Properties predicted by machine learning for real and hypothetical materials (not calculations).

[ML-r2SCAN+U] ZnFeCr4O8 (space group Fdd2): ΘD from the first moment of the phonon DOS = 758 K
[ML-r²SCAN] LiAg2SbS4 (space group I-42m): ΘD from the first moment of the phonon DOS = 359 K
[ML-r2SCAN+rVV10] HfCrTeSeS2 (space group P3m1): ΘD from the first moment of the phonon DOS = 352 K
[ML-r²SCAN] YAgOS (space group R-3c): ΘD from the first moment of the phonon DOS = 416 K
[ML-r²SCAN] CaSbF5 (space group P21/c): ΘD from the first moment of the phonon DOS = 462 K
[ML-r2SCAN+rVV10] SnSeS (space group Pmm2): ΘD from the first moment of the phonon DOS = 330 K
[ML-r2SCAN+U] CaPtO3 (space group Cm): ΘD from the first moment of the phonon DOS = 698 K
[ML-r²SCAN] InRu2 (space group I4/mmm): ΘD from the first moment of the phonon DOS = 296 K
[ML-r2SCAN+rVV10] Sr2SbInSe5 (space group Cmc2_1): ΘD from the first moment of the phonon DOS = 223 K
[ML-r²SCAN] Os2SnSi3 (space group C2221): ΘD from the first moment of the phonon DOS = 469 K
[ML-r²SCAN] CaSrSn (space group Pnma): ΘD from the first moment of the phonon DOS = 212 K
[ML-r²SCAN] Mg3B7O13Br (space group R3c): ΘD from the first moment of the phonon DOS = 1203 K
[ML-r2SCAN+rVV10] NaBi2O3F (space group P2_1/m): ΘD from the first moment of the phonon DOS = 467 K
[ML-r²SCAN] Y6Pt23 (space group Fm-3m): ΘD from the first moment of the phonon DOS = 219 K
[ML-r²SCAN] Rh6Pd16As7 (space group Fm-3m): ΘD from the first moment of the phonon DOS = 269 K
[ML-r2SCAN+U] Co2MnCuO6 (space group P-1): ΘD from the first moment of the phonon DOS = 793 K